Task: estimate the ML-r2SCAN meta-GGA result for tetragonal Ta₂NbRh (P4/nmm).
Answer: estimated VBM–CBM gap 0.00 eV

Task: estimate the ML-r2SCAN meta-GGA result for tetragonal Ni₃Cu₄Zn (P4/mmm).
Answer: estimated VBM–CBM gap 0.00 eV

Q: What does ML-r2SCAN meta-GGA give for monoclinic NaKMgP₂O₇ (C2)?
A: The estimated VBM–CBM gap is 5.73 eV.

Task: estimate the ML-r2SCAN meta-GGA result for hexagonal KMg₄Tl₂ (P6₃mc).
Answer: estimated VBM–CBM gap 0.00 eV

Task: estimate the ML-r2SCAN meta-GGA result for Sr4IrBi (C2/c).
Answer: estimated VBM–CBM gap 0.00 eV

Q: What does ML-r2SCAN meta-GGA give for tetragonal Sr₂Pt₆GeB (I4mm)?
A: The estimated VBM–CBM gap is 0.00 eV.

Q: What does ML-r2SCAN meta-GGA give for tetragonal CaZn₄Sn₃ (P4/mmm)?
A: The estimated VBM–CBM gap is 0.00 eV.

Q: What does ML-r2SCAN+rVV10 give for triclinic ordered NiTe₀.₅Se₂.₅ (P1̄)?
A: The estimated VBM–CBM gap is 0.00 eV.

Task: estimate the ML-r2SCAN meta-GGA result for orthorhombic BaNiGa₄ (Pmma).
Answer: estimated VBM–CBM gap 0.00 eV

Task: estimate the ML-r2SCAN meta-GGA result for cubic ScCoRuSi (F4̄3m).
Answer: estimated VBM–CBM gap 0.04 eV

Q: What does ML-r2SCAN meta-GGA give for orthorhombic LiRh₆Si₅ (Immm)?
A: The estimated VBM–CBM gap is 0.00 eV.

Q: What does ML-r2SCAN+rVV10 give for tetragonal PuCuSb₂ (I4/mmm)?
A: The estimated VBM–CBM gap is 0.00 eV.

Q: What does ML-r2SCAN+U give for monoclinic Li₃Sr₂MoO₆ (C2/m)?
A: The estimated VBM–CBM gap is 1.39 eV.

Q: What does ML-r2SCAN+U give for triclinic Bi₂V₃(PO₄)₆ (P1)?
A: The estimated VBM–CBM gap is 0.58 eV.

Task: estimate the ML-r2SCAN+U result for tetragonal As₃CrO₆ (I4̄m2).
Answer: estimated VBM–CBM gap 2.61 eV

Task: estimate the ML-r2SCAN meta-GGA result for trigonal Nb₇VZnIn₁₆Mo₇ (P3̄m1).
Answer: estimated VBM–CBM gap 0.00 eV